Approximate values from a learned model.

We ran ML-DFT-r2SCAN on the (100) facet of BaSrCaMoO6 [F-43m, #216] and found that its ionization potential (IP) is 4.6 eV.
When the (021) surface of Sr16PdSn7O32 [P-1] is calculated with ML-r2SCAN+rVV10, the ionization potential (IP) is 4.1 eV.
We ran ML-r2SCAN+rVV10 on the (132) facet of CuCrHfS4 [Cm, #8] and found that its ionization potential (IP) is 5.6 eV.
We ran ML-DFT-r2SCAN on the (100) facet of Mg4P6N12O [I-43m, #217] and found that its ionization potential (IP) is 5.0 eV.
We ran ML-DFT-r2SCAN on the (10-11) facet of Na3BSe3 [P63/m, #176] and found that its ionization potential (IP) is 4.7 eV.
When the (100) surface of Rb6Si6Ge2Te2Se17 [P1] is calculated with ML-r2SCAN+rVV10, the ionization potential (IP) is 5.1 eV.
When the (100) facet of PrHo3S6 [P21/m, #11] is calculated with ML-DFT-r2SCAN (remark: 4f levels left out), the ionization potential (IP) is 5.8 eV.
When the (111) surface of Mg3As2 [Ia-3] is calculated with ML-r2SCAN+rVV10, the ionization potential (IP) is 4.5 eV.